# Learned estimates of DFT results for real and hypothetical materials (not first-principles results)

[an ML model of a learned potential] melt-quenched amorphous Te-Ge-As-Al (18 at.% Ge, 16 at.% As and 7 at.% Al, balance Te): volumetric mass density = 5.2 g cm⁻³
[an ML model of a learned potential] melt-quenched amorphous S-Ga (33 at.% Ga, balance S): volumetric mass density = 3.0 g cm⁻³
[an ML model of a learned potential] amorphous As72Ta28 oxynitride with 19% N: volumetric mass density = 5.0 g cm⁻³
[an ML model of a learned potential] melt-quenched amorphous Te-Ge-Ga (40 at.% Ge and 11 at.% Ga, balance Te): volumetric mass density = 5.3 g cm⁻³
[an ML model of a learned potential] melt-quenched amorphous Si18.2Al10.9Sc9.7La1.6O39.3N20.3: volumetric mass density = 3.2 g cm⁻³
[an ML model of a learned potential] melt-quenched amorphous Se-Si (31 at.% Si, balance Se): volumetric mass density = 3.1 g cm⁻³
[an ML model of a learned potential] melt-quenched amorphous Si-Ti-Y-O (cation ratio Si:Ti:Y = 49:26:25): volumetric mass density = 3.4 g cm⁻³
[an ML model of a learned potential] amorphous Sn44Sb21Se35: volumetric mass density = 5.5 g cm⁻³
[an ML model of a learned potential] melt-quenched amorphous Si-La-Ta-O (cation ratio Si:La:Ta = 57:28:15): volumetric mass density = 4.3 g cm⁻³
[an ML model of a learned potential] melt-quenched amorphous Si27.1Ta7.2O52.5N13.1: volumetric mass density = 3.5 g cm⁻³
[an ML model of a learned potential] amorphous Se oxynitride with 20% N: volumetric mass density = 3.8 g cm⁻³
[an ML model of a learned potential] melt-quenched amorphous Si-La-Ti-O (cation ratio Si:La:Ti = 75:17:8): volumetric mass density = 2.9 g cm⁻³